Machine-learning estimates, not calculations

monoclinic HfO2, N_i interstitial beside a vacancy on the oxygen site / estimated HSE06 / energy lowering upon pairing, v_O(0) + N_i(-3) → v_O–N_i(-3) 1.01 eV
C [Fd-3m], Si on the C sublattice as a nearest neighbour of the C interstitial / estimated HSE06 / binding energy at E_F = mid-gap 1.21 eV
InGaZnO4 [P2/m], Al on In's site next to Mn on In's site, an ordered alloy / ML-HSE06 / neutral-state association energy 0.01 eV
germanium, substitutional S on the Ge site with Mg at a site normally held by Ge as its nearest neighbour / ML-HSE06 / binding energy of the neutral pair 2.71 eV
rutile TiO2, complex of carbon at an oxygen site and a Li_i interstitial / ML-predicted HSE06 / binding energy (positive if they attract) (C_O(+6) + Li_i(+1) → C_O–Li_i(+7)) 0.03 eV
monoclinic ZrO2, nearest-neighbour pair of interstitial O and substitutional Ga on the Zr site / ML-HSE06 / energy gain upon Ga_Zr(0) + O_i(+2) → Ga_Zr–O_i(+2) 1.11 eV
wurtzite GaN, Li_Ga-Ni_Ga complex / ML-HSE06 / binding energy (positive if they attract) (Li_Ga(0) + Ni_Ga(+1) → Li_Ga–Ni_Ga(+1)) 0.84 eV
bixbyite Y2O3, single Ag atom replacing Y paired with the F_i defect at nearest-neighbour distance / ML-predicted HSE06 / binding energy of the pair in charge state 0 1.08 eV
wurtzite AlN, first-neighbour pair formed by Fe occupying one Al site and an extra N atom between lattice sites / ML-predicted HSE06 / energy released by the reaction Fe_Al(-1) + N_i(-3) → Fe_Al–N_i(-4) -0.54 eV
zinc-blende CdTe [F-43m], substitutional As on the Te site next to the Sn_Cd substitutional defect / ML-estimated HSE06 / association energy for As_Te(-1) + Sn_Cd(+2) → As_Te–Sn_Cd(+1) 1 eV
bixbyite In2O3, nearest-neighbour configuration of Na at a site normally held by In and the Sb-on-In substitution / ML-HSE06 / reaction energy gain for Na_In(-2) + Sb_In(+2) → Na_In–Sb_In(0) 1.71 eV
ZB GaAs, N at a site normally held by As immediately neighbouring La substituting for Ga / estimated HSE06 / binding energy at E_F = the conduction band's bottom 0.75 eV
CuAu-I ordered InGaAs2 [P-4m2], nearest-neighbor pair of substitutional Ge on the In sublattice and Cu replacing an In atom, an ordered alloy / ML-estimated HSE06 / binding energy for E_F pinned at the valence band's top 0.24 eV
Hf0.5Zr0.5O2 in hafnia's polar orthorhombic form, with Hf and Zr in alternate (001) planes, substitutional In on the Zr sublattice next to a Mg_Hf substitution / ML-HSE06 / neutral complex dissociation energy 0.99 eV
3C-SiC, O occupying one C site and one Li atom in an interstitial position on neighbouring sites / ML-estimated HSE06 / binding energy (positive if they attract) (O_C(+2) + Li_i(+1) → O_C–Li_i(+3)) -1 eV
cubic CaF2, complex of substitutional S on the F sublattice and Si replacing a F atom / estimated HSE06 / binding energy (positive if they attract) (between neutral defects) 3.53 eV
diamond cubic Si, nearest-neighbor pair of gold on the silicon site and gold substituting for silicon / ML-HSE06 / binding energy with the Fermi level at the valence band's top 1.26 eV
α-quartz GeO2 [P3121], Ga substituting for O next to the F interstitial / surrogate HSE06 / binding energy for Ga_O(+1) + F_i(-1) → Ga_O–F_i(0) 2.3 eV
hafnon, HfSiO4, Mg at a site normally held by Hf as a nearest neighbour of the C_O substitutional defect / ML-predicted HSE06 / binding energy of the complex formed via C_O(+6) + Mg_Hf(-2) → C_O–Mg_Hf(+4) 4.2 eV
cubic BN, interstitial Cl paired with In at a site normally held by B at nearest-neighbour distance / ML-HSE06 / association energy for In_B(0) + Cl_i(0) → In_B–Cl_i(0) 0.58 eV
quartz (silicon(IV) oxide) [P3221, #154], vanadium interstitial defect adjacent to substitutional Sn on the Si site / ML-predicted hybrid DFT (HSE06) / complex binding energy ((Sn_Si-vanadium_i)¹⁺ formed from Sn_Si⁰ + vanadium_i¹⁺, > 0 is attractive) 0.97 eV
β-Si3N4 [P63/m], complex of Lu at a Si site and a vacancy on the N site / surrogate HSE06 / binding energy (positive if they attract) (Fermi level at the valence band's top) 3.02 eV
zinc-blende SiGe [F-43m], Br at a Ge site next to a vacant Si site, an ordered alloy / ML-predicted HSE06 / complex binding energy, Br_Ge(+1) + v_Si(-1) → Br_Ge–v_Si(0) 3.01 eV
zinc-blende GaSb, Ca on Ga's site next to Hf on Ga's site / ML-predicted HSE06 / reaction energy gain for Ca_Ga(-1) + Hf_Ga(+1) → Ca_Ga–Hf_Ga(0) 0.24 eV